Estimates for ideal, clean interfaces

Q: What does ML-r2SCAN+rVV10 give for a film of Sn(110) [I41/amd] on Ba2ZnO3(001) [C2/c] (remark: this method failed a lab check: work of separation)?
A: The work of separation is 0.9 J m⁻².

Q: What does ML-r2SCAN+rVV10 give for the Cu(111)/Y2Si2O7(110) interface (remark: this method failed a lab check: a work of adhesion's change between two substrates)?
A: The work of separation is 0.96 J m⁻².

Task: estimate the ML-r2SCAN+rVV10 result for Pnma Cr3C(010) on Cmcm DyCl3(010) (remark: this method failed a lab check: work of separation).
Answer: work of separation 1.25 J m⁻²

Task: estimate the ML-r2SCAN+rVV10 result for a film of Co2B(211) [I4/mcm] on BaAg5(11-21) [P6/mmm].
Answer: work of separation 2.34 J m⁻²

Task: estimate the ML-r2SCAN+rVV10 result for a film of Th(111) [Fm-3m] on SnTe(100) [Fm-3m] (remark: this method failed a lab check: work of separation).
Answer: work of separation 2.09 J m⁻²

Q: What does ML-r2SCAN+rVV10 give for a film of Sc5Ge3(0001) [P63/mcm] on ZnS(0001)A [P63mc] (remark: this method failed a lab check: work of separation)?
A: The work of separation is 2.22 J m⁻².

Q: What does ML-r2SCAN+rVV10 give for a film of Mo2GaC(10-10) [P63/mmc] on MoP(10-10) [P-6m2]?
A: The work of separation is 2.39 J m⁻².

Q: What does ML-r2SCAN+rVV10 give for I-42d ZnGeP2(100) on P21/m HfSe3(001)?
A: The work of separation is 0.2 J m⁻².

Q: What does ML-r2SCAN+rVV10 give for P4/mmm TiAl(101) on Pm-3m ScPt3(111)?
A: The work of separation is 4.8 J m⁻².

Task: estimate the ML-r2SCAN+rVV10 result for a film of Ag3PS4(010) [Pmn21] on ZrO2(101) [P42/nmc].
Answer: work of separation 0.65 J m⁻²

Task: estimate the ML-r2SCAN+rVV10 result for P21/m ZrTe3(001) on P63/mcm Hf5Al3N(10-11).
Answer: work of separation 1.84 J m⁻²

Q: What does ML-r2SCAN+rVV10 give for Fm-3m Ca(110) on Cmcm LaRh(010)?
A: The work of separation is 1.18 J m⁻².

Q: What does ML-r2SCAN+rVV10 give for a film of VB(010) [Cmcm] on HgIn(11-20) [R-3m]?
A: The work of separation is 2.85 J m⁻².

Task: estimate the ML-r2SCAN+rVV10 result for a film of ScB12(110) [Fm-3m] on Hf3AlN(010) [Cmcm].
Answer: work of separation 5.2 J m⁻²

Task: estimate the ML-r2SCAN+rVV10 result for a film of MoO2(10-1) [P21/c] on SnO2(100) [P42/mnm] (remark: this method failed a lab check: work of separation).
Answer: work of separation 2.66 J m⁻²

Task: estimate the ML-r2SCAN+rVV10 result for the Pt3Sn(111)/B-ended ZrB2(0001) interface (remark: this method has passed no lab check, and failed one on pairs that react).
Answer: work of separation 3.66 J m⁻²

Q: What does ML-r2SCAN+rVV10 give for a film of Zr2Ni(211) [I4/mcm] on MgAu(110) [Pm-3m]?
A: The work of separation is 2.74 J m⁻².

Q: What does ML-r2SCAN+rVV10 give for a film of ScF3(110) [Pm-3m] on Ba3P4(010) [Fdd2]?
A: The work of separation is 0.9 J m⁻².

Task: estimate the ML-r2SCAN+rVV10 result for a film of NbGa3(001) [I4/mmm] on Fe(100) [Im-3m].
Answer: work of separation 3.92 J m⁻²

Q: What does ML-r2SCAN+rVV10 give for a film of Nb5Ge3(110) [I4/mcm] on NiB(010) [Cmcm]?
A: The work of separation is 3.41 J m⁻².

Q: What does ML-r2SCAN+rVV10 give for a film of Au(111) [Fm-3m] on ZrC(100) [Fm-3m]?
A: The work of separation is 2.06 J m⁻².

Q: What does ML-r2SCAN+rVV10 give for a film of MnPt(001) [P4/mmm] on Rb2Se3(010) [Cmc21] (remark: this method failed a lab check: work of separation)?
A: The work of separation is 1.33 J m⁻².

Q: What does ML-r2SCAN+rVV10 give for a film of BaHfN2(001) [P4/nmm] on GaSb(110) [F-43m]?
A: The work of separation is 0.45 J m⁻².

Task: estimate the ML-r2SCAN+rVV10 result for a film of Ru(0001) [P63/mmc] on RuO2(101) [P42/mnm].
Answer: work of separation 3.04 J m⁻²